## amorphous Si0.4B0.39La0.21O1.7
ML-r2SCAN with HSE06's shift results
remark: a learned potential made the glass; this method failed a lab check
estimated Tauc bandgap E_g: 6.64 eV

## amorphous Zr62Fe38 oxide
ML-r2SCAN with HSE06's shift results
remark: a learned potential made the glass; this method failed a lab check
estimated Tauc bandgap E_g: 4.28 eV

## amorphous aluminum zirconium oxynitride (Al0.73Zr0.27O0.654N0.654)
ML-r2SCAN with HSE06's shift results
remark: a learned potential made the glass; this method failed a lab check
estimated Tauc bandgap E_g: 3.71 eV

## amorphous Al0.78Ti0.12Si0.1O1.61
ML-r2SCAN with HSE06's shift results
remark: a learned potential made the glass; this method failed a lab check
estimated Tauc bandgap E_g: 4.35 eV

## amorphous Te0.65S0.16Hf0.12Ag0.07
ML-r2SCAN with HSE06's shift results
remark: a learned potential made the glass; this method failed a lab check
estimated Tauc bandgap E_g: 0.64 eV

## amorphous Zr76Ti17Ge7 oxide
ML-r2SCAN with HSE06's shift results
remark: a learned potential made the glass; this method failed a lab check
estimated Tauc bandgap E_g: 4.49 eV

## amorphous Hf95Si5 oxynitride with 48% N
ML-r2SCAN with HSE06's shift results
remark: a learned potential made the glass; this method failed a lab check
estimated Tauc bandgap E_g: 3.30 eV

## amorphous Te0.58Co0.23S0.14Ge0.05
ML-r2SCAN with HSE06's shift results
remark: a learned potential made the glass; this method failed a lab check
estimated Tauc bandgap E_g: 0.99 eV

## amorphous Te0.84Nb0.16O2.08
ML-r2SCAN with HSE06's shift results
remark: a learned potential made the glass; this method failed a lab check
estimated Tauc bandgap E_g: 3.54 eV

## 51.9ZnO-42.3GeO2-5.8In2O3 glass (mol%)
ML-r2SCAN with HSE06's shift results
remark: a learned potential made the glass; this method failed a lab check
estimated Tauc bandgap E_g: 3.01 eV

## amorphous silicon lanthanum oxynitride (Si0.88La0.12O0.307N1.089)
ML-r2SCAN with HSE06's shift results
remark: a learned potential made the glass; this method failed a lab check
estimated Tauc bandgap E_g: 4.53 eV

## amorphous Si0.55Al0.31Ti0.14O1.85
ML-r2SCAN with HSE06's shift results
remark: a learned potential made the glass; this method failed a lab check
estimated Tauc bandgap E_g: 4.52 eV

## amorphous Ta98Ti2 oxide
ML-r2SCAN with HSE06's shift results
remark: a learned potential made the glass; this method failed a lab check
estimated Tauc bandgap E_g: 4.63 eV

## amorphous Ti48Pb24Sr18Si10 oxide
ML-r2SCAN with HSE06's shift results
remark: a learned potential made the glass; this method failed a lab check
estimated Tauc bandgap E_g: 3.82 eV

## amorphous As0.43Hf0.33Se0.24
ML-r2SCAN with HSE06's shift results
remark: a learned potential made the glass; this method failed a lab check
estimated Tauc bandgap E_g: 1.95 eV

## amorphous Hf0.85Si0.08Ta0.07O2.04
ML-r2SCAN with HSE06's shift results
remark: a learned potential made the glass; this method failed a lab check
estimated Tauc bandgap E_g: 5.25 eV

## amorphous W0.66Si0.34O2.66
ML-r2SCAN with HSE06's shift results
remark: a learned potential made the glass; this method failed a lab check
estimated Tauc bandgap E_g: 4.16 eV

## amorphous Sr0.63Ti0.37O1.37
ML-r2SCAN with HSE06's shift results
remark: a learned potential made the glass; this method failed a lab check
estimated Tauc bandgap E_g: 4.74 eV

## amorphous Ge0.52Se0.31Te0.17
ML-r2SCAN with HSE06's shift results
remark: a learned potential made the glass; this method failed a lab check
estimated Tauc bandgap E_g: 0.54 eV

## amorphous aluminum scandium hafnium oxynitride (Al0.55Sc0.27Hf0.18O1.023N0.378)
ML-r2SCAN with HSE06's shift results
remark: a learned potential made the glass; this method failed a lab check
estimated Tauc bandgap E_g: 4.25 eV

## amorphous Si53B25Al22 oxide
ML-r2SCAN with HSE06's shift results
remark: a learned potential made the glass; this method failed a lab check
estimated Tauc bandgap E_g: 7.18 eV

## amorphous Al81Te13Zr6 oxide
ML-r2SCAN with HSE06's shift results
remark: a learned potential made the glass; this method failed a lab check
estimated Tauc bandgap E_g: 4.61 eV

## amorphous tungsten silicon aluminum oxynitride (W0.53Si0.3Al0.17O1.997N0.298)
ML-r2SCAN with HSE06's shift results
remark: a learned potential made the glass; this method failed a lab check
estimated Tauc bandgap E_g: 3.86 eV

## amorphous Hf0.52Ta0.48O2.24
ML-r2SCAN with HSE06's shift results
remark: a learned potential made the glass; this method failed a lab check
estimated Tauc bandgap E_g: 4.84 eV

## amorphous Si oxynitride with 34% N
ML-r2SCAN with HSE06's shift results
remark: a learned potential made the glass; this method failed a lab check
estimated Tauc bandgap E_g: 5.38 eV

## amorphous Ta0.36Y0.28Hf0.22Sc0.14O1.97
ML-r2SCAN with HSE06's shift results
remark: a learned potential made the glass; this method failed a lab check
estimated Tauc bandgap E_g: 4.99 eV

## amorphous silicon boron oxynitride (Si0.59B0.41O0.935N0.573)
ML-r2SCAN with HSE06's shift results
remark: a learned potential made the glass; this method failed a lab check
estimated Tauc bandgap E_g: 5.29 eV

## amorphous Sn0.63Si0.2W0.17O2.17
ML-r2SCAN with HSE06's shift results
remark: a learned potential made the glass; this method failed a lab check
estimated Tauc bandgap E_g: 3.54 eV

## amorphous S0.71Te0.22Sb0.07
ML-r2SCAN with HSE06's shift results
remark: a learned potential made the glass; this method failed a lab check
estimated Tauc bandgap E_g: 1.16 eV

## amorphous Si96Al4 oxynitride with 13% N
ML-r2SCAN with HSE06's shift results
remark: a learned potential made the glass; this method failed a lab check
estimated Tauc bandgap E_g: 6.31 eV

## amorphous Te0.8Sb0.11Ge0.09
ML-r2SCAN with HSE06's shift results
remark: a learned potential made the glass; this method failed a lab check
estimated Tauc bandgap E_g: 0.52 eV

## amorphous Ta0.69Ti0.26Sr0.05O2.29
ML-r2SCAN with HSE06's shift results
remark: a learned potential made the glass; this method failed a lab check
estimated Tauc bandgap E_g: 4.38 eV